# Values estimated by a neural network for possibly hypothetical materials

formula & symmetry & case & theory & remark & result \\
\hline
a-As0.47Se0.45Ge0.08 & - & - & ML-r2SCAN+D3 & a learned potential made the glass & formation energy -0.01 eV/atom \\
Co2Si on top of GaSb(110) & - & - & ML-r2SCAN with HSE06 band edges & this method failed a lab check & electron barrier 0.24 eV \\
(01-12) CrF3 surface & #167 & - & ML-r2SCAN & - & ionization potential 8.07 eV \\
I23 Bi12GeO20(110) on Fm-3m HgF2(111) & - & - & ML-r2SCAN+rVV10 with HSE06 band edges & - & valence offset (film less substrate) 1.66 eV \\
Ba7ZrTa2In2O17 & #2 & vacant indium site, at the allowed chemical potentials that minimize its formation energy & ML-r2SCAN with HSE06 band edges & further charges may be stable & formation energy with Fermi level in mid gap 0.00 eV \\
SrZn4Si6 & #121 & - & ML-r2SCAN & - & shear modulus 40.5 GPa \\
a-B0.59Mg0.31Ta0.1Ox & - & - & ML-r2SCAN+rVV10 & a learned potential made the glass & formation energy -2.73 eV/atom \\
Ni2Si on top of InGaAs2(110) & - & - & ML-r2SCAN & - & interface energy 1.36 J/m² \\
(001) TiRu2 surface & #139 & - & ML-r2SCAN & - & work function 3.97 eV \\
Co(0001) in contact with V-terminated V3Si(111) & - & - & ML-r2SCAN+rVV10 & this method failed a lab check & work of separation 4.24 J/m² \\
Ho3ZrN4 & Cmmm & (201) surface & ML-r2SCAN & - & surface energy 1.31 J/m2 \\
Gd10Lu3Sc3O24 & R-3 & - & ML-HSE06 & - & predicted band gap 5.47 eV \\
amorphous ZrO2 with a crystalline Ti3MoC4 overlayer & - & - & ML-r2SCAN & a learned potential made the glass & unrelaxed work of separation 1.53 J/m² \\
Sc5Pb3 on AlGaSb2(110) & - & - & ML-r2SCAN with HSE06 band edges & this method failed a lab check & electron barrier 0.27 eV \\
La5In2Cu3Hg2S10 & Cc & (010) surface & ML-r2SCAN+rVV10 & - & ionization potential 4.78 eV \\
Ga7SbSe20 & #8 & - & ML-HSE06 & - & predicted band gap 1.71 eV \\
Tl2In4Sn3Te4S6 & P3 & - & ML-r2SCAN+rVV10 & - & electron effective mass 0.36 m_e \\
Fe4SrO & #129 & - & ML-r2SCAN & - & bulk modulus 95 GPa \\
TiRu on top of 4H-SiC(0001) & - & - & ML-r2SCAN & - & interface energy 2.34 J/m² \\
interface of Zn0.75Cd0.25S0.8125Se0.1875 with Zn0.875Mg0.125S grown on GaAs(001) & - & - & ML-HSE06 with spin–orbit coupling & this method failed a lab check & hole barrier from the first layer into the second 0.17 eV \\
a-Sn0.5Si0.39In0.11Ox & - & - & ML-r2SCAN+rVV10 & a learned potential made the glass & Young's modulus 91 GPa \\
Sb(0001) in contact with AlN(11−20) & - & - & ML-r2SCAN+rVV10 with HSE06 band edges & - & electron barrier 3.38 eV \\
La4PdSe2S & #10 & - & ML-r2SCAN+rVV10 & - & predicted band gap 0.00 eV \\
LaNiSb3 & #109 & - & ML-r2SCAN & - & bulk modulus 73 GPa \\
(011) CoIn(BO3)2 surface & #2 & from the bulk band edges & ML-HSE06 & - & ionization potential 8.70 eV \\
Au2TiNi4Ge4 & #71 & - & ML-r2SCAN & - & plasma frequency 3.09 eV \\
Ti2(CN2)N2 & #164 & temperature: 300 & ML-r2SCAN & - & mean lattice thermal conductivity with one isotope of each element at 300 K by the Boltzmann equation in r2SCAN 4.3 W/(m K) \\
amorphous silicon aluminum oxynitride (Si0.94Al0.06O0.406N1.043) & - & - & ML-r2SCAN+rVV10 & a learned potential made the glass & formation energy -1.53 eV/atom \\
interface of AlAs0.25P0.75 with In0.375Ga0.625P grown on GaAs(110) & - & - & ML-HSE06 with spin–orbit coupling & this method failed a lab check & hole barrier from the first layer into the second -0.35 eV \\
Ba3La2Ti15B10 & #186 & - & ML-r2SCAN & - & formation energy -0.38 eV/atom \\
Pnma SrNbO3(010) on Pm-3m PrHg(100) & - & - & ML-r2SCAN+rVV10 & this method failed a lab check & work of separation 2.57 J/m² \\
(01-12) PdAgSn2 surface & #164 & - & ML-r2SCAN & - & work function 4.38 eV \\